Provenance: each value below was estimated by a machine-learned model emulating the named method, and none was calculated or measured. Some random noise has been added.

If you need the sequential binding energy (energy with which the preformed neutral cluster holds one further neutral interstitial) for interstitial iron trapped by a cluster of three P substituted next to a vacancy in silicon (Si), estimated HSE gives 3.3 eV.
For an interface holding 3/4 ML of fluorine between Au(001) and WB(112) (remark: this method has passed no lab check, and failed one on pairs that react), we find the estimated r2SCAN+rVV10 relaxed work of separation (cost per unit area of detaching the film, with the impurity on the more favourable face) to be 0.7 J m-2.
The E_b (isolated defects minus complex) for neutral pair from neutral constituents that estimated HSE assigns to Pd at an interstitial site adjacent to a La-on-B substitution in BN (F-43m) is 0.9 eV.
The estimated HSE result for the binding energy (positive if they attract) (between neutral defects) of a complex of C replacing O and Pd in an interstitial position in cassiterite (tin dioxide) is 3.4 eV.
This section concerns Ag on Ge's site next to interstitial C in diamond-cubic Ge (Fd-3m), whose binding energy for neutral pair from neutral constituents (energy cost of separating the pair) in estimated HSE is 1.5 eV.
The complex binding energy (positive means attraction) for neutral pair from neutral constituents for a Se–Li defect pair (Se_C–Li_i) in cubic diamond (C), according to estimated HSE, is 0.56 eV.
As for interstitial platinum where TiB2 meets Ge(100) (remark: an idealized interface), the interface segregation energy with estimated r²SCAN comes out at -2.8 eV.
Using estimated HSE, we find that the binding energy (energy cost of separating the pair) for neutral defects for a Cl–F defect pair (Cl<sub>S</sub>–F<sub>S</sub>) in 2H-tungsten disulfide is 0.4 eV.
According to estimated HSE, the E_b (neutral defects, positive means attraction) for the complex formed by substitutional Ta and substitutional In (TaGe–InGe) in diamond-cubic Ge (Fd-3m) equals 0.67 eV.
The table lists the estimated r²SCAN segregation energy (minimum dopant energy over interface sites minus its energy within the semiconductor) for the gallium-on-Ge substitution sitting between the Zr2Si (relaxed from COD 2310931) film and the Ge(111) surface (remark: an idealized interface) as about -0.7 eV.
